Estimates from a network trained on simulations for possibly hypothetical materials (not calculations).

With ML-DFT-HSE06, we obtain for the (100) face of FeAgGeO₄ (I4̄) (from the bulk band edges) a VBM depth below vacuum of 8.45 eV. With ML-HSE06 + spin-orbit coupling, we obtain for Ge/Ge₁₋ₓSnₓ (x = 0.03125), strained to Si₀.₇₈₁₂₅Ge₀.₂₁₈₇₅ (001) (remark: this method failed a lab check) a hole barrier from Ge into Ge₀.₉₆₈₇₅Sn₀.₀₃₁₂₅ of -0.07 eV. Calculations on Ni on β-Ga₂O₃(001) with ML-DFT-r2SCAN yield an interface energy of 2.15 J/m^2. Calculations on amorphous La52B28Si20 oxide with ML-r2SCAN+rVV10 (remark: a learned potential made the glass) yield an E_form of -3.36 eV per atom. Calculations on Li incorporated on the Mg sublattice in MgS (F4̄3m) with ML-DD-RSH-CAM (remark: further charges may be stable) yield a transition level ε(0/+) measured from the VBM of 0.98 eV. Calculations on Ta₂₃.₇Sc₃.₆P₂.₄O₇₀.₄ glass with ML-r2SCAN+rVV10 (remark: a learned potential made the glass) yield a tensile modulus of 89 GPa. Calculations on a Mo₅Si₃(100)/BaAl₂Te₄(100) Schottky contact with ML-r2SCAN+rVV10 with HSE06 band edges (remark: this method failed a lab check) yield an n-type Schottky barrier height of 0.49 eV. Calculations on the CaSnF₆(011̄2)/Ba₃As₂O₈(011̄2) interface, coincidence cell 2 with ML-r2SCAN+rVV10 with HSE06 band edges yield a hole barrier from CaSnF₆ into Ba₃As₂O₈ of -3.33 eV. With ML-DFT-r2SCAN, we obtain for InZnSbTe (R3m) a predicted E_g of 0.66 eV. With ML-DFT-PBEsol, we obtain for Ag₃ScY₄ (Pmmm) a G-modulus of 26.8 GPa. Calculations on amorphous Ti65Si35 oxynitride with 20% N with an ML model of a learned potential yield a mass density of 3.63 g/cm³. With ML-DFT-r2SCAN, we obtain for CaCd2Zn3 (Cmmm) a Drude plasma frequency of 6.41 eV. Calculations on gallium-magnesium-antimony-selenium glass (48 at.% Ga, 11 at.% Mg, 28 at.% Sb and 13 at.% Se) with ML-r2SCAN+D3 (remark: a learned potential made the glass) yield a predicted energy gap excluding band tails of 1.48 eV. With ML-DFT-r2SCAN, we obtain for the dilute limit of O doping in Nb an impurity solution energy relative to its pure element of -2.83 eV. Calculations on F-43m ScNiBi(110) on Fm-3m Pd(111) with ML-r2SCAN+rVV10 (remark: this method failed a lab check) yield a W_sep of 3.48 J/m^2. Calculations on TlSmS2 (R-3m) with ML-DFT-r2SCAN yield a CBM effective mass of 0.95 m₀. Calculations on KNbO₃/KTaₓNb₁₋ₓO₃ (x = 0.75), strained to Ba₀.₅Ca₀.₅HfO₃ (001) with an ML model of a dielectric-dependent hybrid + spin-orbit coupling (remark: this method failed a lab check) yield an electron barrier from KNbO₃ into KTa₀.₇₅Nb₀.₂₅O₃ of 0.38 eV. Calculations on amorphous W53Mg32Ni15 with ML-DFT-r2SCAN (remark: a learned potential made the glass) yield an E_form of 0.36 eV per atom. With ML-r2SCAN+rVV10, we obtain for an As(011̄2) contact to MoSSe monolayer (Se side down) a work of separation without relaxation of 0.38 J/m^2. With ML-DFT-r2SCAN, we obtain for BaLa3As3Se (Pmmn) a formation enthalpy of -1.92 eV per atom. Calculations on a neutral N vacancy in ReMnN₂ (R3̄m) (N-rich regime) with ML-DFT-r2SCAN yield a formation energy E_f of 0.90 eV. With ML-DFT-r2SCAN, we obtain for amorphous Fe66B23C7Cr4 (remark: a learned potential made the glass; the modulus is about 15% above a fully relaxed glass's) a tensile modulus of 196 GPa. Calculations on the trigonal Si₃N₄(101̄0)/CuGaS₂(110) interface with ML-r2SCAN+rVV10 with HSE06 band edges yield a hole barrier from Si₃N₄ into CuGaS₂ of -1.19 eV. Calculations on the (011̄2) face of PtZnCl₆ (R3̄) (from the bulk band edges) with ML-DFT-HSE06 yield a VBM depth below vacuum of 8.64 eV.